# Surrogate-model predictions (not calculations)

Br12 Cs9 I7 S3 Sb1 (space group R-3m) | ML-r2SCAN+SOC | valence spin splitting coefficient α 0.0000 eV Å
Ac1 Pt3 Zr3 (space group Cmc21) | ML-DFT (r2SCAN) | cohesive energy 6.33 eV/atom